Estimates for ideal, clean interfaces

Crystal	Functional	Remark	Result
Sr(001)/Al-ended Nb2AlC(0001) interface	ML-r2SCAN+rVV10	this method has passed no lab check, and failed one on pairs that react	interfacial cleavage energy 1.55 J/m2
ε-GaSe(0001) on a rhombohedral RbHoO2(10-11) substrate	ML-r2SCAN+rVV10	-	work of separation (WoS) 0.26 J/m2
inverse perovskite Ti3InN(110) on a tetragonal PdHg(101) substrate	ML-r2SCAN+rVV10	-	work of separation (WoS) 3.32 J/m2
cubic GaP(111)B on a rhombohedral KYS2(0001) substrate	ML-r2SCAN+rVV10	-	work of separation (WoS) 0.69 J/m2